Estimates, from a fitted model

# ML-estimated energy of formation [eV/atom]; ML-estimated Debye θ [K]; ML-estimated volume per atom [Å³]
SiBrF$_{3}$ [No. 14]: -2.7 178 21.0
La$_{3}$Fe$_{5}$O$_{12}$: -2.6 460 12.91
Ba$_{2}$Sc$_{3}$Nb$_{4}$Br$_{3}$O$_{15}$: -3.1 346 16.22
K$_{2}$SrF$_{4}$: -3.5 322 18.68
Ba$_{3}$AuS$_{4}$Br: -1.8 186 29.1
ZrBr$_{4}$: -1.6 127 33.3
LaEr3As4: -1.6 292 24.9
Ag$_{2}$ZrO$_{3}$: -1.9 283 14.06
MnCl4O11: -0.23 233 15.36
Fe$_{13}$Ge$_{4}$: -0.09 391 12.19
Cs2H2O5Se: -1.4 172 18.36
YCl$_{2}$: -2.3 239 25.8
YbOH: -2.2 336 11.84
MgCeF$_{6}$: -3.9 348 15.36
Rb$_{12}$Ba$_{3}$HgBr$_{20}$: -2.0 128 38.8
Ce$_{3}$Pr$_{4}$Zr$_{6}$O$_{24}$: -3.8 472 13.71